Estimates, from a fitted model

# ML-estimated thermal conductivity [W m⁻¹ K⁻¹]
Cu2Al2S5 | 2.1
NbNiSn | 6.7
DyNi4P2 | 12
Zr13Al4Ga8Fe6 | 5.5
Cr8Te3 | 4.9
CuCeOCl2 | 1.2
Re2P4O13 | 5.8
RbCl0.97Br0.03 | 2.4
EuGeSe3 | 1.1
RbTi3O2 | 4.9
CeOsO4 | 4.0
Ta2FeS6 | 7.4
Ba(LaSe2)2 | 1.1
Na9Ca3BSb3As3 | 1.3
Co3NiSb8 (space group Pnnm) | 11
Ba2AlI3O2 | 1.1